Estimated by a model fitted to DFT

Compound, Method, Remark, Work of separation [J/m2]
Pm-3m Ti3AlC(100) on P6/mmm LaZn5(10-10), ML-estimated r2SCAN+rVV10, -, 2.68
P42/mnm RuO2(100) on P42/mnm NiF2(100), ML-estimated r2SCAN+rVV10, this method failed a lab check: work of separation, 2.4
P63/mmc K3As(0001) on Fm-3m MgO(100), ML-estimated r2SCAN+rVV10, -, 0.26
Ge (111) with a Mo₂C (010) overlayer, ML-estimated r2SCAN+rVV10, this method failed a lab check: work of separation, 2.84
Ir (111) with an ErSb (100) overlayer, ML-estimated r2SCAN+rVV10, -, 2.86
interface between AgMg (110) and rock salt-type HfC (110), ML-estimated r2SCAN+rVV10, "this method has passed no lab check, and failed one on pairs that react", 2.77
interface between Ca (111) and CuAl2-type Ta₂B (101), ML-estimated r2SCAN+rVV10, "this method has passed no lab check, and failed one on pairs that react", 2.3
Pm-3m CsCl(110) on Pnnm FeSe2(101), ML-estimated r2SCAN+rVV10, -, 0.27
Zr (101̄1) with a FeB (001) overlayer, ML-estimated r2SCAN+rVV10, -, 3.96
monoclinic HfZrO₄ (102) [ferroelectric hafnia (210)] with a Pt (111) overlayer, ML-estimated r2SCAN+rVV10, this method failed a lab check: work of separation, 1.52
Fd-3m NdMg2(111) on Fm-3m ScB12(111), ML-estimated r2SCAN+rVV10, -, 3.9
interface between Y (0001) and Fe2P-type Pd₂Si (0001), ML-estimated r2SCAN+rVV10, "this method has passed no lab check, and failed one on pairs that react", 3.52